Surrogate-model predictions

MoB₂(10-11)/cubic C(100) junction; ML-r2SCAN+rVV10 (remark: this method failed a lab check: work of separation); work of separation 5.57 J/m²
Ti₂Se(100)/CuInS₂(101) junction; ML-r2SCAN+rVV10 (remark: this method failed a lab check: work of separation); work of separation 2.69 J/m²
interface between Mo(110) and IrO₂(101); ML-r2SCAN+rVV10 (remark: this method has passed no lab check, and failed one on pairs that react); work of separation 4.95 J/m²
Ca₃WO₆(10-1)/CdTe(110) junction; ML-r2SCAN+rVV10; work of separation 0.53 J/m²
AcH₂(110)/Sr₂SnS₄(010) junction; ML-r2SCAN+rVV10 (remark: this method failed a lab check: work of separation); work of separation 1.75 J/m²
fcc Co(100)/NdHg(110) junction; ML-r2SCAN+rVV10; work of separation 2.9 J/m²
interface between Ce(111) and Ti₂N(101); ML-r2SCAN+rVV10 (remark: this method has passed no lab check, and failed one on pairs that react); work of separation 2.86 J/m²
Ccce AuSn4(110) on P-4m2 HgCdTe2(100) [zincblende (110)]; ML-r2SCAN+rVV10 (remark: this method failed a lab check: work of separation); work of separation 0.5 J/m²
Co₂MnGe(110)/SnSe₂(0001) junction; ML-r2SCAN+rVV10 (remark: this method failed a lab check: work of separation); work of separation 1.61 J/m²
Zn(0001)/InGaN₂(010) [wurtzite (10-10)] junction; ML-r2SCAN+rVV10 (remark: this method failed a lab check: work of separation); work of separation 1.71 J/m²
Zr₂Si(101)/Na₂Te(110) junction; ML-r2SCAN+rVV10 (remark: this method failed a lab check: work of separation); work of separation 0.88 J/m²
Rb₂O(111)/CaO(100) junction; ML-r2SCAN+rVV10; work of separation 0.22 J/m²
C2/m CoGe(001) on Pm-3m BaSnO3(100); ML-r2SCAN+rVV10 (remark: this method failed a lab check: work of separation); work of separation 2 J/m²
α-W(110)/LiBr(100) junction; ML-r2SCAN+rVV10 (remark: this method failed a lab check: work of separation); work of separation 0.44 J/m²
Na(110)/MoC(10-10) junction; ML-r2SCAN+rVV10; work of separation 1.83 J/m²
ZrPtGe(001)/Li₂AgSb(100) junction; ML-r2SCAN+rVV10 (remark: this method failed a lab check: work of separation); work of separation 2 J/m²